Surrogate-model predictions for materials that may not exist (not first-principles results)

With ML-HSE06, we obtain for the (001) surface of In2AsP (I-42d) (from the bulk band edges) an IP of 5.06 eV.

Calculations on the (01-12) surface of ZnInAsS (R3m) (from the bulk band edges) with ML-HSE06 yield an IP of 5.14 eV.